| formula | space group | case | method | γ_surf [J m-2] |
|---|---|---|---|---|
| Cr-Re-Os-Al compound Cr2ReOs3Al2 | Pn-3m, #224 | (1 1 1) surface | ML-r2SCAN | 3.05 |
| V2OF5 | C2, #5 | (1 1 0) surface | ML-r2SCAN | 0.51 |